Predictions of a model fitted to DFT for known or invented materials (not first-principles results):

At the ML-r2SCAN+rVV10 with HSE06 band edges level, Fm-3m ZrC(100) on P-3m1 SnS2(0001) (remark: this method failed a lab check) shows a Φ_Bn of 0.28 eV.